amorphous 44ZnO·37SnO₂·19HfO₂ / ML-r2SCAN+rVV10 (remark: a learned potential made the glass) / formation energy -2.12 eV/atom
amorphous 51.9In₂O₃·26.4SnO₂·18.6GeO₂·3.1Ga₂O₃ / ML-r2SCAN+rVV10 (remark: a learned potential made the glass) / formation energy -1.78 eV/atom
amorphous As76Se24 oxide / ML-r2SCAN+rVV10 (remark: a learned potential made the glass) / formation energy -1.32 eV/atom
Co₅₇W₂₉Ta₈La₆ metallic glass / ML-r²SCAN (remark: a learned potential made the glass) / formation energy 0.24 eV/atom
amorphous 75.5Y₂O₃·13.2Ta₂O₅·11.3MgO / ML-r2SCAN+rVV10 (remark: a learned potential made the glass) / formation energy -3.68 eV/atom
amorphous 39.9Al₂O₃·35SiO₂·25.2WO₃ / ML-r2SCAN+rVV10 (remark: a learned potential made the glass) / formation energy -2.88 eV/atom
a-Ge₃₄Se₁₃S₅₃ / ML-r2SCAN+rVV10 (remark: a learned potential made the glass) / formation energy -0.26 eV/atom
a-Mg₀.₈₁La₀.₁₆B₀.₀₃O₀.₃₃₇N₀.₅₀₅ / ML-r2SCAN+rVV10 (remark: a learned potential made the glass) / formation energy -1.64 eV/atom
amorphous Pd71B23Al6 oxynitride with 46% N / ML-r2SCAN+rVV10 (remark: a learned potential made the glass) / formation energy -0.80 eV/atom
a-Ti₄Se₉₆ / ML-r2SCAN+rVV10 (remark: a learned potential made the glass) / formation energy 0.02 eV/atom
amorphous In58Sn33Au9 oxide / ML-r2SCAN+rVV10 (remark: a learned potential made the glass) / formation energy -1.75 eV/atom
amorphous 92Ta₂O₅·8Y₂O₃ / ML-r2SCAN+rVV10 (remark: a learned potential made the glass) / formation energy -3.09 eV/atom
amorphous Mg47Si45Ni8 oxide / ML-r2SCAN+rVV10 (remark: a learned potential made the glass) / formation energy -2.93 eV/atom
amorphous 34.2Sc₂O₃·40.3HfO₂·25.5SnO₂ / ML-r2SCAN+rVV10 (remark: a learned potential made the glass) / formation energy -3.37 eV/atom
amorphous 75.8SiO₂·13Y₂O₃·11.2Al₂O₃ / ML-r2SCAN+rVV10 (remark: a learned potential made the glass) / formation energy -3.19 eV/atom
a-Si₀.₆₃K₀.₃₇O₀.₃₉₄N₀.₇₀₁ / ML-r2SCAN+rVV10 (remark: a learned potential made the glass) / formation energy -1.62 eV/atom
a-Nb₃₃Sb₄₇Se₂₀ / ML-r2SCAN+rVV10 (remark: a learned potential made the glass) / formation energy -0.22 eV/atom
a-Sb₃₉C₃₀Te₃₁ / ML-r2SCAN+rVV10 (remark: a learned potential made the glass) / formation energy -0.01 eV/atom
amorphous Si53Al28Au19 oxide / ML-r2SCAN+rVV10 (remark: a learned potential made the glass) / formation energy -2.72 eV/atom
a-Cu₇B₆₈O₉H₁₆ (ρ = 1.760 g/cm³) / ML-r2SCAN+rVV10 (remark: a learned potential made the glass) / formation energy -0.16 eV/atom
amorphous Sn58In23Hf19 oxide / ML-r2SCAN+rVV10 (remark: a learned potential made the glass) / formation energy -2.14 eV/atom
amorphous As8Te92 / ML-r2SCAN+rVV10 (remark: a learned potential made the glass) / formation energy 0.14 eV/atom
a-Si₀.₉₂B₀.₀₈O₁.₁₉₃N₀.₅₁₁ / ML-r2SCAN+rVV10 (remark: a learned potential made the glass) / formation energy -2.26 eV/atom
amorphous 58ZrO₂·29SrO·13SiO₂ / ML-r2SCAN+rVV10 (remark: a learned potential made the glass) / formation energy -3.50 eV/atom
amorphous Si76Lu24 oxide / ML-r2SCAN+rVV10 (remark: a learned potential made the glass) / formation energy -3.12 eV/atom
a-Sn₉As₃₆Se₅₅ / ML-r2SCAN+rVV10 (remark: a learned potential made the glass) / formation energy -0.08 eV/atom
a-Zr₀.₈₁Nb₀.₁₉O₁.₇₃₉N₀.₂₃₇ / ML-r2SCAN+rVV10 (remark: a learned potential made the glass) / formation energy -3.26 eV/atom
amorphous As40Te60 / ML-r2SCAN+rVV10 (remark: a learned potential made the glass) / formation energy 0.13 eV/atom
amorphous B74Si15W7Mg4 oxide / ML-r2SCAN+rVV10 (remark: a learned potential made the glass) / formation energy -2.57 eV/atom
a-Si₀.₇₅Al₀.₁₇B₀.₀₈O₁.₅₀₇N₀.₂₄₅ / ML-r2SCAN+rVV10 (remark: a learned potential made the glass) / formation energy -2.64 eV/atom
amorphous 70.9Y₂O₃·29.1HfO₂ / ML-r2SCAN+rVV10 (remark: a learned potential made the glass) / formation energy -3.77 eV/atom
amorphous 72SnO₂·16ZnO·12GeO₂ / ML-r2SCAN+rVV10 (remark: a learned potential made the glass) / formation energy -1.71 eV/atom